Ba2ZrO4 (space group Pbam) | ML-DD-r²SCANH with spin-orbit coupling | predicted energy band gap 5.36 eV
Al5 Ba1 Zn2 (space group Immm), (101) slab | ML-r2SCAN | WF 3.00 eV
AgCd₂GaS₄(100) with an Al(100) overlayer | ML-r²SCAN+rVV10 (remark: this method failed a lab check) | W_sep 0.88 J/m²
Cr(110)/CaCO₃(101̄4) stack | ML-r²SCAN+rVV10 with HSE06 band edges | Schottky barrier height for electrons 2.88 eV
Fe1 Ir1 Mg1 Si2 (space group I4̄m2), Fe_Ir–Ir_Fe double antisite, charge: 0 | ML-r2SCAN | total energy change on exchanging the positions of two nearby atoms 0.03 eV
amorphous Si22Ge13S29Se36 | ML-r²SCAN+rVV10 (remark: a learned potential made the glass) | E 14.4 GPa
Mo(111)/ML MoSe₂ | ML-r²SCAN+rVV10 with HSE06 band edges (remark: this method failed a lab check) | Schottky barrier height for electrons 0.74 eV
C2 Sc3 (space group P3̄m1), (0001) slab | ML-r2SCAN | WF 3.77 eV
As1 Ba1 C1 Cl1 S1 (space group P2₁/m) | ML-r2SCAN | ε_inf 4.17
Mn3 Se2 Te4 (space group P3m1) | ML-r²SCAN+rVV10 | predicted energy band gap 0.00 eV
Mn5 Rh3 (space group P6₃/mcm), (213̄2) slab | ML-r2SCAN | WF 4.22 eV
Mn2 Sr1 Te3 (space group P3̄m1) | ML-r²SCAN+U | predicted energy band gap 1.24 eV
P63/mmc Lu(10-11) on F-43m InAs(110) | ML-r²SCAN+rVV10 with HSE06 band edges (remark: this method failed a lab check) | Schottky barrier height for electrons -0.41 eV
a-SiBPGeOx (Si:B:P:Ge = 67:18:9:6) | ML-r²SCAN with HSE06's shift (remark: a learned potential made the glass; this method failed a lab check) | predicted optical gap E_opt from Tauc extrapolation 6.80 eV
Co6 Li2 Rh3 Zr8 (space group I4̄m2) | ML-r2SCAN | elastic shear modulus 57 GPa
crystalline CuNb on amorphous ZrO2 with 7 O/nm² between them | ML-r2SCAN (remark: a learned potential made the glass) | work of separation with slabs frozen at the interface geometry 3.34 J/m²